1. C14H22O8P2S2 in P-1: ML-r2SCAN+rVV10 valence-band hole effective mass 6.9 mₑ
2. elemental tin (Sn) in I41/amd, dilute-limit Mn incorporation: ML-DFT-r2SCAN enthalpy of dissolution of the solute from its elemental form 0.54 eV
3. La2NiRuO6 in P21/c: ML-r2SCAN+U (remark: without LO-TO splitting) maximum zone-center phonon frequency (no LO-TO splitting) 655 cm-1
4. titanium trialuminide in contact with silicon(100), with Ag segregation: ML-DFT-r2SCAN specific interfacial energy 1.13 J m⁻²
5. (101)-oriented Sr3Au4As2 surface in C2/m: ML-r2SCAN+rVV10 vacuum work function 3.55 eV
6. ClSeI in C2/m: ML-DFT-r2SCAN clamped-ion permittivity ε∞ computed with the r2SCAN functional 6.87
7. Rb3AsSe2S2 in Pnma, (010) surface: ML-DFT-r2SCAN IP 4.29 eV
8. Ta2Sn2RuRh in F-43m: ML-r2SCANh formation energy from the elements -0.37 eV/atom